Predictions of a model fitted to DFT for possibly hypothetical materials:

[ML-r2SCAN] Pt27Pd9Co8Al4 (P4/mmm): Drude plasma energy ħΩ_p = 4.1 eV
[ML-r2SCAN] Zn3Pt2Sr3 (Cmcm): Drude plasma energy ħΩ_p = 3.0 eV
[ML-r2SCAN] Pd24Ag5Cu16 (I4/mmm): Drude plasma energy ħΩ_p = 5.0 eV
[ML-r2SCAN] Ir7Sc4As6 (Im-3m): Drude plasma energy ħΩ_p = 2.5 eV